| Crystal | Space group | Method | Remark | Result |
|---|---|---|---|---|
| (101) Y2O3 surface | No. 11 | ML-r2SCAN+rVV10 | - | ionization potential 6.3 eV |
| (11-20) ZrCdO3 surface | No. 185 | ML-RPBE | - | sulfur adsorption energy calculated with the RPBE functional 0.7 eV |
| Ta6Nb12C5N10 | C2/m | ML-r²SCAN | - | heat of formation -1.1 eV atom⁻¹ |
| ZrO2(110) (Pca21)/NiO(100) (Fm-3m) | - | ML-r2SCAN+rVV10 | this method failed a lab check | work of separation 1.7 J/m² |